# Surrogate-model predictions for real and hypothetical materials (not simulated directly)

Q: What does ML-HSE give for Ra3Ge2B6O16 (space group Pc)?
A: The estimated bandgap is 6.1 eV.

Q: What does ML-r²SCAN give for amorphous 72ZrO<sub>2</sub>–14SrO–14HfO<sub>2</sub> (mol%) (remark: a learned potential made the glass)?
A: The static relative permittivity is 21.

Task: estimate the ML-r2SCAN+rVV10 result for RaSr3Cl8 (space group I4/mmm).
Answer: hole mass 2.1 m0

Q: What does ML-r²SCAN give for the La–Ru exchange defect in La3RuSb (space group Pnma, orthorhombic) (charge: 0)?
A: The defect formation energy E_form of a closely spaced antisite pair is 3.4 eV.

Task: estimate the ML-r2SCAN+rVV10 result for Pm-3m Ba3SnO(110) on R-3m LiCoO2(10-14), fit 2 (remark: this method failed a lab check).
Answer: work of separation per unit area 0.9 J m⁻²

Task: estimate the ML-HSE result for Cs2NaOsO6 (space group Fmm2, orthorhombic).
Answer: estimated bandgap 2.3 eV

Task: estimate the ML-r2SCAN+rVV10 result for amorphous Mg47Ti28Bi25 oxide (remark: a learned potential made the glass).
Answer: modulus of elasticity in tension 94 GPa

Task: estimate the ML-r²SCAN result for AlLa on amorphous ZrO2 with 4.5 O/nm² between them (remark: a learned potential made the glass; this method failed a lab check).
Answer: effective work function 3.5 eV